Machine-learning estimates, not calculations

hafnon, HfSiO4, Ru in interstitial configuration in the +4 charge state
functional: ML-predicted r2SCAN
energy barrier for diffusion (excluding formation): 1.26 eV

ZrO2, Ar atom at an interstitial site in charge state 0, tetragonal
functional: ML-predicted r2SCAN
hopping barrier for long-range diffusion: 1.29 eV

GaN [P63mc], interstitial Ti atom with charge +4, wurtzite
functional: ML-estimated r2SCAN
migration barrier: 1.82 eV

wurtzite BeO, interstitial Fe atom carrying total charge +2
functional: ML-estimated r2SCAN
diffusion barrier: 1.27 eV

ZnS [F-43m], Nb_Zn with a neighbouring V_Zn [+1], zinc-blende
functional: ML-estimated r2SCAN
migration energy: 1.78 eV

Sc2O3 [Ia-3], Bi_i [+5], bixbyite
functional: ML-estimated r2SCAN
activation energy for migration: 2.48 eV

GaP [F-43m], Ta_i carrying total charge +5, zinc-blende
functional: surrogate HSE06
energy barrier for diffusion (excluding formation): 2.74 eV

ZrSiO4, interstitially diffusing Ag in charge state 0, zircon-type
functional: ML-predicted r2SCAN
migration barrier: 0.1 eV

silicon, Cr_Si with a neighbouring V_Si, q = +1
functional: ML-estimated HSE06
migration barrier: 1.48 eV

TiO2 [P42/mnm], Sb migration by the interstitial mechanism, rutile, charge +1
functional: surrogate HSE06
hopping barrier for long-range diffusion: 1.1 eV

SnO2 [P42/mnm], Re interstitial with charge +3, rutile
functional: estimated HSE06
kinetic barrier to long-range diffusion: 1.71 eV

4H-SiC, mobile interstitial Ru carrying total charge +1
functional: ML-estimated r2SCAN
migration enthalpy: 2.29 eV